Estimates, from a fitted model

compound | ML-estimated band-gap energy [eV]
Cu(SbS2)2 | 1.0
TiP2S7 | 1.5
Mn2In1.3V0.7O7 [Fd-3m, No. 227] | 1.8
Rb3Li4La0.28B6.72O14 | 6.1
BaHgTiO4 | 3.5
LaH5Se2O8 | 5.3
MgS0.9Te0.1 | 4.4
Ca5Bi3O9F | 3.3
Si0.3Sn0.7 | 0.47
P3Ru2 | 0.9
CsBZnS3 [Cmcm, No. 63] | 3.7
Mn2.25Sr0.75SnSb2Se8 | 0.9
Ca2Mg(GdO3)2 | 5.7
Cu2GaCeS4 | 2.0
Cd0.9Al0.1Cr2Se3.88 | 1.3
Cu2Bi6Te3Se2O12 | 1.4
MgSr4Se4S | 3.4
AgCu0.94K0.06In2S4 | 1.6
CeCoO3 | 1.8
Cs2LiEuBr6 | 2.6
Ca2SnN2 [P2_1/c, No. 14] | 1.2
InSe3 | 1.4
Cs3TmCoH3O6 | 2.5
Sr0.5Ba0.5SO4 [Pnma] | 8.2